Estimates, from a fitted model

For each compound: ML-estimated in-plane lattice constant [Å]; ML-estimated Young modulus [GPa]; ML-estimated melting point T_m [kelvins]; ML-estimated coefficient of thermal expansion [10⁻⁶/K]; ML-estimated Debye temperature [K]
rhombohedral Ba0.94Sr0.06MnO3 (R-3m) is 5.646 144 1800 10.7 411
P4/mbm Er26Tl9S8 is 5.688 102 1800 12.4 216
hexagonal VAl6Sb6 (P6/mmm) is 6.96 82 1200 7.7 282
P63/mcm Ba5As3H is 7.81 45.7 1400 16.3 182
stannite Cu2CoGeSe4 is 5.596 69 990 9.3 254
hexagonal Ni12Pd2Sb7 (P-6) is 7.46 141 1300 14.2 293
Fm-3m Li3SbBr6 is 8.56 21.3 630 39.4 165
rhombohedral CsHoO2 (R-3m) is 3.474 122 2000 12.7 302
tetragonal YSbO4 (I4_1/acd) is 7.76 177 2100 7.0 471
cubic PrPt4Sb12 (Im-3) is 9.65 95 1200 11.0 212
tetragonal Eu2ZnGe2Se6S (P-42_1m) is 9.24 51 1200 12.2 211
cubic Ni2SnAu (Fm-3m) is 5.893 104 1300 15.6 223
tetragonal Eu2CrCo5B2 (P4/mbm) is 7.41 160 1500 10.7 331
cubic Ni4Rh6SO12 (I-43m) is 8.05 144 1600 8.0 378
cubic LaH2.15Cu0.75 (Fm-3m) is 5.690 104 1200 14.6 348
cubic Re0.8Mo0.2C (Fm-3m) is 4.488 543 2700 5.8 579